| crystal | symmetry | system | method | remark | result |
|---|---|---|---|---|---|
| Sr2Pt4Ge3Si | P63/mmc, no. 194 | (10-10) surface plane | ML-r2SCAN | - | surface formation energy 0.93 J/m^2 |
| Fe53As | R32 | (10-11) surface | ML-RPBE | - | RPBE E_ad(CH3) 0.43 eV |
| CaSn2O | R-3m, no. 166 | (10-14) surface plane | ML-r2SCAN | - | surface formation energy 0.40 J/m^2 |
| monolayer SnS2 on NbSe2 | - | - | ML-r2SCAN+rVV10 with HSE06 band edges | this method failed a lab check | electron injection barrier 0.76 eV |
| In6La83Ti11 glass | - | - | ML-r2SCAN | a learned potential made the glass; the modulus is about 15% above a fully relaxed glass's | modulus of elasticity in tension 29.1 GPa |
| GdAuMg4Ge2 | R-3m | - | ML-r2SCAN | - | bulk modulus B 67 GPa |
| CuNb3O8 | Fdd2, no. 43 | - | ML-r2SCAN | without LO-TO splitting | top zone-centre optical mode 881 cm^-1 |
| Pb4CrSn11Te16 | I4/mmm, no. 139 | (105) surface plane | ML-r2SCAN+rVV10 | - | surface formation energy 0.38 J/m^2 |